- monoclinic C22H18Cl4O4 (space group No. 12): ML-r2SCAN+rVV10 formation energy from the elements -0.19 eV/atom
- cubic ZrTi3Co2Cu2O12 (space group No. 198): ML-r2SCANh (remark: without LO-TO splitting) top zone-centre optical mode 793 cm⁻¹
- orthorhombic Hf2Zr3Al (space group No. 26), neutral Al vacancy, in the aluminum-rich limit: ML-r2SCAN meta-GGA E_form 2.98 eV
- tetragonal Ta2Mo3N2 (space group No. 139): ML-r2SCAN meta-GGA formation energy from the elements -0.71 eV/atom
- F-43m BeS(110) on P63/m Ba4Ta2O9(10-10): ML-r2SCAN+rVV10 with HSE06 band edges VBO (film relative to the substrate) -1.21 eV
- tetragonal Ba2YCu3O6 (space group No. 123): ML-r2SCAN+U, with HSE06's ε∞ static relative permittivity 15.1
- LaAu4In3 (space group P2/m): ML-r2SCAN meta-GGA estimated band-gap energy 0.00 eV
- cubic Ca6ZrO8(211) surface (space group No. 225): ML-r2SCAN meta-GGA surface energy per unit area 1.51 J/m²